Predictions of a model fitted to DFT for real and hypothetical materials (not calculations):

the junction between GaAs0.8125P0.1875 and GaP0.6875Sb0.3125 grown on GaAs(001) was studied in ML-HSE06 + spin-orbit coupling (remark: this method failed a lab check), where its CBM of GaP0.6875Sb0.3125 relative to GaAs0.8125P0.1875 equals 0.22 eV.